Surrogate-model predictions

Crystal & Functional & Remark & W$_{sep}$ [J/m2] \\
\hline
Rh(001)/Sr-terminated cubic perovskite-type SrVO$_{3}$(001) & ML-r2SCAN+rVV10 & this method has passed no lab check, and failed one on pairs that react & 1.43 \\
Sc$_{2}$C(01$\bar{1}$1) (P$\bar{3}$m1)/Ar(100) (Fm$\bar{3}$m) interface & ML-r2SCAN+rVV10 & this method failed a lab check: work of separation & 0.15 \\
PtIn$_{2}$(111) (Fm$\bar{3}$m)/CuAlS$_{2}$(110) (I$\bar{4}$2d) interface & ML-r2SCAN+rVV10 & this method failed a lab check: work of separation & 0.79 \\
P63/mmc NiSb(0001) on P63/mmc Cd(0001) & ML-r2SCAN+rVV10 & - & 2.17 \\
Im-3m Mo(110) on R-3m SrCN2(11-20) & ML-r2SCAN+rVV10 & this method failed a lab check: work of separation & 1.12 \\
TmIn$_{3}$(100) (Pm$\bar{3}$m)/YSb(100) (Fm$\bar{3}$m) interface & ML-r2SCAN+rVV10 & - & 1.6 \\
ThRh$_{3}$(110) (Pm$\bar{3}$m)/WN(10$\bar{1}$0) (P$\bar{6}$m2) interface & ML-r2SCAN+rVV10 & - & 2.87 \\
Co$_{2}$MnSn(100) (Fm$\bar{3}$m)/CoSi(110) (P2$_{1}$3) interface & ML-r2SCAN+rVV10 & - & 4.19 \\